| formula | functional | remark | W_sep [J/m^2] |
|---|---|---|---|
| hexagonal TaS2(0001)/cubic GeTe(110), coincidence cell 2 | ML-r²SCAN+rVV10 | this method failed a lab check | 0.4 |